Surrogate-model predictions

zinc-blende GaP, V_P-O_i complex | surrogate HSE06 | energy gain upon v_P(-2) + O_i(0) → v_P–O_i(-2): 1.24 eV
4H-SiC, Al at a Si site beside an Al atom occupying a Si site | ML-estimated HSE06 | association energy for Al_Si(-1) + Al_Si(-1) → Al_Si–Al_Si(-2): -0.52 eV
diamond (C), complex of P at a C site and Te substituting for C | estimated HSE06 | complex binding energy, P_C(+1) + Te_C(+1) → P_C–Te_C(+2): -2.17 eV
zinc-blende GaAs, C occupying one Ga site as a nearest neighbour of one Si atom in place of a host Ga atom | estimated HSE06 | Fermi-level-dependent binding energy at the conduction band's bottom: 0.48 eV
monoclinic ZrO2 (space group P21/c), barium at a zirconium site next to scandium on the zirconium site | estimated HSE06 | binding energy (positive if they attract) (Ba_Zr(-2) + Sc_Zr(-1) → Ba_Zr–Sc_Zr(-3)): -0.16 eV
beta-Si3N4, first-neighbour pair formed by C on the Si sublattice and substitutional Ta on the Si site | estimated HSE06 | energy lowering upon pairing, C_Si(-2) + Ta_Si(-1) → C_Si–Ta_Si(-3): 1.97 eV
monoclinic Ga2O3, 1NN complex of Li at an interstitial site with an extra Li atom between lattice sites | ML-predicted HSE06 | charge-neutral pair binding energy: -0.19 eV
c-BAs, Be_B-O_i pair | ML-estimated HSE06 | binding energy (attraction positive) for Be_B(-1) + O_i(0) → Be_B–O_i(-1): 0.27 eV
sinoite (disilicon dinitride oxide), vacant N site adjacent to interstitial vanadium | ML-estimated HSE06 | complex binding energy (Va(N)′ + vanadiumᵢ• -> (Va(N)-vanadiumᵢ)×, positive means attraction): 3.45 eV
wurtzite ZnO (space group P63mc), carbon on the oxygen site next to zinc in place of one oxygen atom | surrogate HSE06 | binding energy for all-neutral constituents: 1.93 eV
diamond cubic Si (space group Fd-3m), complex of an O_Si substitution and selenium at a silicon site | estimated HSE06 | pair binding energy at total charge 0: 2.54 eV
monoclinic HfO2, lutetium replacing a hafnium atom paired with molybdenum replacing a hafnium atom | surrogate HSE06 | reaction energy gain for Lu_Hf(-1) + Mo_Hf(+2) → Lu_Hf–Mo_Hf(+1): 0.55 eV
zinc-blende SiGe (space group F-43m), complex of one Se atom in place of a host Si atom and P occupying one Ge site at nearest-neighbour separation, an ordered alloy | surrogate HSE06 | defect-pair binding energy for P_Ge(+1) + Se_Si(0) → P_Ge–Se_Si(+1): 0.69 eV
bixbyite In2O3, complex of Al replacing an In atom and a H_i interstitial | surrogate HSE06 | binding energy at E_F = mid-gap: 0.23 eV
bulk 2H-WS2, extra, interstitial Li atom beside Sr on the W site | surrogate HSE06 | binding energy (positive if they attract) (Sr_W(0) + Li_i(+1) → Sr_W–Li_i(+1)): 0.43 eV
h-BN, first-neighbour pair formed by Sc substituting for B and Be occupying one B site | ML-estimated HSE06 | binding energy for E_F pinned at the conduction band's bottom: -0.3 eV
wurtzite AlN, Mn occupying one Al site adjacent to the Ti_Al substitutional defect | estimated HSE06 | binding energy (positive if they attract) (Mn_Al(-1) + Ti_Al(0) → Mn_Al–Ti_Al(-1)): 0.3 eV
α-alumina (space group R$\bar{3}$c), pair made of the vanadium interstitial and a sulfur-for-oxygen substitution | ML-estimated HSE06 | pairing energy (> 0 is attractive) for ($\mathrm{S_{O}}$–$\mathrm{vanadium_{i}}$)′ formed from $\mathrm{S_{O}}^{×}$ + $\mathrm{vanadium_{i}}$′: 0.71 eV
germanium, Li interstitial beside Bi in place of one Ge atom | ML-HSE06 | reaction energy gain for Bi_Ge(+1) + Li_i(+1) → Bi_Ge–Li_i(+2): -0.28 eV
bromellite (BeO), vanadium interstitial adjacent to Li substituting for Be | ML-HSE | E_b (Li(Be)⁻¹ + vanadiumᵢ⁰ ⇌ (Li(Be)-vanadiumᵢ)⁻¹, > 0 is attractive): 0.54 eV
zircon-type HfSiO4, Al substituting for Hf as a nearest neighbour of Na on the Si sublattice | ML-predicted HSE06 | energy lowering upon pairing, Al_Hf(0) + Na_Si(+2) → Al_Hf–Na_Si(+2): 1.5 eV
α-quartz SiO2 (space group P3221), F on O's site next to interstitial N | ML-estimated HSE06 | binding energy evaluated at the conduction band's bottom: -0.2 eV
wurtzite GaN, La substituting for Ga next to a Ga_i interstitial | ML-estimated HSE06 | charge-conserving binding energy for La_Ga(0) + Ga_i(+1) → La_Ga–Ga_i(+1): 0.46 eV
hexagonal La2O3, Zn on the La site paired with an O atom at an interstitial site | ML-HSE06 | binding energy (positive if they attract) (Zn_La(-1) + O_i(0) → Zn_La–O_i(-1)): 0.26 eV
zinc-blende ZnTe, Sc on Zn's site next to interstitial Li | ML-estimated HSE06 | binding energy (positive if they attract) (Sc_Zn(-1) + Li_i(+1) → Sc_Zn–Li_i(0)): 0.61 eV
HfZrO4 (space group Pc), Cu atom at an interstitial site beside a Li atom occupying a Zr site, an ordered alloy | ML-HSE06 | binding energy of the complex formed via Li_Zr(-1) + Cu_i(+2) → Li_Zr–Cu_i(+1): 1.57 eV
2H-WSe2, Sn_W substitution beside substitutional P on the Se sublattice | ML-estimated HSE06 | binding energy associated with P_Se(-1) + Sn_W(0) → P_Se–Sn_W(-1): 0.1 eV
rutile SnO2 (space group P42/mnm), complex of Ca on the Sn site and Hf at a Sn site | estimated HSE06 | binding energy when E_F lies at the valence band's top: 0.42 eV
rhombohedral LaAlO3, Cl occupying one O site and the Ta-on-La substitution on neighbouring sites | surrogate HSE06 | pair binding energy (Cl_O(+1) + Ta_La(+1) → Cl_O–Ta_La(+2)): 0.27 eV